Task: estimate the ML-r2SCAN+rVV10 result for rhombohedral ErCsTe$_{2}$ [R-3m] (remark: without LO-TO splitting).
Answer: top optical phonon 150 cm-1